ML estimates for known or invented materials (not simulated directly).

When AgRu3Y2Si4 [P-4m2, No. 115] is calculated with ML-r²SCAN, the real dielectric function ε1(633 nm) is -1.

When Pt3Al3La2 [Pmmm, No. 47] is calculated with ML-r²SCAN, the real dielectric function ε1(633 nm) is -4.

We ran ML-r²SCAN on HfZr2InRh4 [P2/m] and found that its real dielectric function ε1(633 nm) is 5.

We ran ML-r²SCAN on Al3Nb4 [P6/mmm, No. 191] and found that its real dielectric function ε1(633 nm) is -3.